compound  functional  spacing [Å]
Tl(0001) on NbN(110) (rock salt structure)  ML-r2SCAN+rVV10  2.47